# Learned estimates of DFT results for materials that may not exist (not first-principles results)

formula & theory & remark & density [g/cm³] \\
\hline
melt-quenched amorphous aluminum gallium oxynitride (Ga/(Al+Ga) = 0.13, N/(N+O) = 0.5) & ML-r2SCAN+rVV10 & a learned potential made the glass & 3.37 \\